Learned estimates of DFT results for known or invented materials:

Within ML-r²SCAN+rVV10, NbAu₃Te₄ (P2/m) is found to have an estimated band gap of 0.00 eV.

Y2RuO7 (C2/m) was studied in ML-r²SCAN+rVV10, where its estimated band gap equals 0.35 eV.

Within ML-r²SCAN+rVV10, Mn4ITe2Br3 (P3m1) is found to have an estimated band gap of 1.25 eV.

Within ML-DFT (r2SCAN), RbNaDy2O4 (Fddd) (remark: 4f levels left out) is found to have an estimated band gap of 4.35 eV.